These calculated values have been blurred a little, so none is exact.

[approximate r2SCAN (VASP, unrelaxed, k points: 4)] The electron barrier height shift for phosphorus replacing silicon at site 1 (surrounded by 2 Ge and 2 Si) in atomic layer 4 of sample 1 of an amorphous Ti0.62(Si,Ge)0.38 contact on Si0.5Ge0.5 is -0.71 eV.
At the approximate r2SCAN (VASP, relaxed) level, the electron barrier height shift for a-Ti0.50Si0.50/Si (contact sample 14, dopant: Sb_Si, plane 5, site 1, NN: 4 Si) is -0.9 eV.
The electron barrier height shift for a-Ti0.50Si0.50/Si (contact sample 17, dopant: As_Si, plane 2, site 1, NN: 4 Si), according to approximate r2SCAN (VASP, relaxed), is -0.2 eV.
For an amorphous Ti0.50Si0.50 contact on Si (sample 7) with B in place of the Si atom at site 11 in the film (adjacent to 7 Ti and 2 Si), the electron barrier height shift expected from approximate HSE06+SOC is about -0.07 eV.
The approximate r2SCAN (Ansatz, on VASP's structure) result for the electron barrier height shift of gallium replacing silicon at site 1 (surrounded by 1 Ge and 3 Si) in atomic layer 2 of sample 13 of an amorphous Ti0.50(Si,Ge)0.50 contact on Si0.5Ge0.5 is about 0.1 eV.
Density functional theory with approximate HSE06+SOC puts the electron barrier height shift for a-Ti0.33Si0.67/Si (contact sample 2, dopant: In_Si, plane 3, site 1, NN: 4 Si) at about 0.27 eV.
Approximate r2SCAN (VASP, relaxed) predicts the electron barrier height shift for a-Ti0.50Si0.50/Si (contact sample 1, dopant: Sb_Si, plane 4, site 4, NN: 4 Si) to be -0.31 eV.
Note that the approximate r2SCAN (VASP, relaxed, force limit: 0.01, k points: 4, spin orbit: False) electron barrier height shift for a-Hf0.50Si0.50/Si (contact sample 2, dopant: P_Si, plane 5, site 1, NN: 4 Si) is -0.58 eV.
In this work, the electron barrier height shift for the Si/amorphous Ti0.50Si0.50 interface (sample 5) with In in place of Si at site 4 of layer 3 (neighboring atoms: 1 Ti and 4 Si) at the approximate r2SCAN (VASP, relaxed, spin orbit: False) level is 0.37 eV.
The table lists the approximate HSE06 (VASP, unrelaxed, k points: 2) electron barrier height shift for substitutional P on Si site 1 (1 Ti, 1 Ge and 2 Si neighbors) in plane 1 of the amorphous Ti0.50(Si,Ge)0.50/Si0.5Ge0.5 interface (sample 3) as about -0.2 eV.
For the electron barrier height shift for a-Zr0.50Si0.50/Si (contact sample 3, dopant: P_Si, plane 1, site 1, NN: 4 Si), the approximate r2SCAN (VASP, relaxed) value is -0.07 eV.
Going by approximate HSE06 (Ansatz, unrelaxed, k points: 2, spin orbit: False), the electron barrier height shift for a-Mo0.33Si0.67/Si (contact sample 2, dopant: Sb_Si, plane 2, site 4, NN: 4 Si) should be -0.4 eV.
Checked the approximate HSE06 (VASP, unrelaxed, k points: 2, spin: True) electron barrier height shift for arsenic in place of germanium at site 7, coordinated to 8 Ti and 1 Si, inside the amorphous Ti0.62(Si,Ge)0.38 layer contacting the Si0.5Ge0.5 substrate (sample 1) and got about 0.1 eV.
Turning to an amorphous Ti0.50Si0.50 contact on Si (sample 1) with P in place of the Si atom at site 9 in the film (adjacent to 6 Ti and 3 Si), the approximate HSE06+SOC electron barrier height shift amounts to about 0.08 eV.
Our approximate r2SCAN (VASP, relaxed, spin orbit: False) estimate of the electron barrier height shift for the Si/amorphous Ti0.50Si0.50 interface (sample 14) with Sb in place of Si at site 3 of layer 2 (neighboring atoms: 2 Ti and 4 Si) is 0.0 eV.
Modelling Al for Si in plane 5 (site 1, with 1 Ge and 3 Si as neighbours) at a contact of amorphous Ti0.33(Si,Ge)0.67 on Si0.5Ge0.5, sample 4 with approximate r2SCAN (VASP, unrelaxed, k points: 4), one finds that the electron barrier height shift is 0.85 eV.
